Surrogate-model predictions for materials that may not exist

ML-PBEsol predicts that the (11-1) surface of YMn6Sn4Ge2 in P2/c has a surface energy of 1.5 J/m².
ML-r2SCAN+rVV10 predicts that the cubic Fe (100)/orthorhombic Cu₃Sn (021) interface (remark: this method failed a lab check) has a work of separation of 2.9 J/m².
ML-r2SCAN+rVV10 with HSE06 band edges gives a film of Au (111) on orthorhombic perovskite-structured SrHfO₃ (001) an electron barrier of 2.9 eV.
ML-r2SCAN gives a (123)-oriented surface of YHo₂Ge₃MoC₂ in Fddd a surface energy of 1.3 J/m².
ML-r2SCAN+rVV10 with HSE06 band edges predicts that a tetragonal Si₃Ge (110) [diamond structure (100)]/cubic CeO₂ (110) heterostructure has a valence offset (film less substrate) of 2.5 eV.
ML-r2SCAN+rVV10 predicts that Ba2Gd5Np5Te6Se6 in C2/m has a plasma frequency of 1.7 eV.
ML-r2SCAN gives Ba₆YCu₃O₁₁ in Cm an estimated band gap of 0.2 eV.
ML-r2SCAN predicts that LiY₄S₈ in I-42m has a shear modulus of 38 GPa.
ML-r2SCAN+rVV10 with HSE06 band edges predicts that the point defect Mn_Au in AuSbS₃ in R-3 (growth conditions giving the lowest defect formation energy) (remark: further charges may be stable) has a formation energy with Fermi level in mid gap of 0.1 eV.
ML-r2SCAN gives a dilute Ta solute in Mo a heat of solution from its element of -0.7 eV.
ML-r2SCAN predicts that AlHf₃N₅ in Pnma has a bulk modulus of 210 GPa.
ML-r2SCAN gives Lu2Ge6Te3 in P1 a formation energy of -0.5 eV per atom.
ML-r2SCAN predicts that a (01-12)-oriented surface of Y₂AlRh₂F₁₅ in R-3c has a surface energy of 0.7 J/m².
ML-HSE06 predicts that FeLaAlO₄ in Pnma has an electronic permittivity of 4.0.
ML-r2SCAN predicts that a (0001)-oriented surface of CaZn₃ in P6₃/mmc has a work function of 3.0 eV.
ML-HSE06, on the structure from r2SCAN+U gives CoV4O10 in Amm2 an electronic permittivity of 4.5.
ML-r2SCAN with HSE06 band edges gives C on P's site in MgSiAsP in Cc (remark: further charges may be stable) a transition level above valence band (0/-1) of 0.2 eV.
ML-r2SCAN+U+rVV10 predicts that K₂FeAlO₄ in I-4 has a mean electron effective mass of 23 electron masses.
ML-r2SCAN predicts that amorphous Al72Si19Sc9 oxide (remark: a learned potential made the glass) has a formation energy of -3.1 eV/atom.
ML-r2SCAN+rVV10 gives Os(0001) on C(001) (diamond structure) (remark: this method failed a lab check) a work of separation of 4.2 J/m².
an ML model of the study of adsorption in HSE06 (starting from r2SCAN's structures) predicts that a (10-12)-oriented surface of Fe₃Co₂Si in P-3m1 has an adsorption energy of H by HSE06 of -0.8 eV.
ML-r2SCAN+rVV10 with HSE06 band edges gives a film of Ir (001) on litharge-structured SnO (001) an electron barrier of 0.1 eV.
ML-r2SCAN gives Ca₃Au on AlGaN₂ (000-1) an interface energy of 0.7 J/m².
ML-r2SCAN with HSE06's shift gives non-crystalline As₂₃Sb₁₄Te₄₀Se₂₃ (remark: a learned potential made the glass; this method failed a lab check) an estimated Tauc gap of 0.8 eV.
ML-r2SCAN gives C₉H₁₃N₅O₆ in P-1 (evaluated at temperature T = 300 K) an isotopically pure lattice thermal conductivity of 1.5 W/(m K).
ML-r2SCAN predicts that Sc₃Bi₃Os₄Pd₂ in P-3m1 has a resistivity at 300 K of 50 μΩ cm.
ML-HSE06 gives the point defect Va_S in LiCuBeAl₂S₅ in P2₁ (remark: further charges may be stable) a transition level above valence band (0/-1) of 3.0 eV.
ML-r2SCAN predicts that MgTaN₂ in R-3m has an estimated band gap of 0.0 eV.
ML-r2SCAN gives Zn₅IrPt₄ in P4/mmm a bulk modulus of 201 GPa.
ML-r2SCAN predicts that HoCrB₄ in Pbam has a plasma frequency of 0.9 eV.
ML-r2SCAN+rVV10 with HSE06 band edges predicts that a rhombohedral ZnPdF₆ (01-12)/rhombohedral MgTiO₃ (01-12) heterostructure has a valence offset (film less substrate) of -1.0 eV.
ML-r2SCAN+rVV10 with HSE06 band edges gives monolayer MoSi2N4 on Ag(111) (remark: this method failed a lab check) an electron barrier of 0.1 eV.